| Formula | Space group | Case | Theory | Remark | Result |
|---|---|---|---|---|---|
| amorphous Ni54Cd46 oxide | - | - | ML-r²SCAN+rVV10 | a learned potential made the glass | density ρ 6.45 g/cm3 |
| Sr2ZnAl3 | R-3m | - | ML-DFT (r2SCAN) | - | shear elastic modulus 36.8 GPa |
| amorphous Zn11Al81S8 | - | - | ML-r²SCAN with HSE06's shift | a learned potential made the glass; this method failed a lab check | estimated Tauc gap 2.08 eV |
| CuSe2(010) [Pnnm]/SiO2(110) [I-42d] contact, coincidence cell 4 | - | - | ML-r²SCAN+rVV10 with HSE06 band edges | this method failed a lab check | ΦBn 3.69 eV |
| CaLaGa3S7 | P2_1 | point defect Hf_Ca, growth conditions giving the lowest defect formation energy | ML-r²SCAN with HSE06 band edges | further charges may be stable | formation energy for EF in the middle of the band gap 1.26 eV |
| film of V on InGaP2(110) | - | - | ML-DFT (r2SCAN) | - | interface energy E_int -0.37 J m-2 |
| WO2F2 | Cc | - | ML-hybrid DFT (HSE06) | - | estimated energy gap 4.14 eV |
| Ba2LiO2I | R-3m | - | ML-hybrid DFT (HSE06) | - | static relative permittivity 13.4 |
| amorphous Sc56Sb28Y16 oxide | - | - | an ML model of a learned potential | - | density ρ 4.36 g/cm3 |
| BiAlS3 | Pnma | (101) surface, from the bulk band edges | ML-hybrid DFT (HSE06) | - | VBM depth below vacuum 6.30 eV |
| Ge9O3N10 | P2_1/m | - | ML-r²SCAN+rVV10 | - | me* 0.34 m_e |
| NaPaF6 | P4_2/m | point defect Pa_i | ML-hybrid DFT (HSE06) | further charges may be stable | charge-state transition level (0/−1) referenced to the VBM 6.62 eV |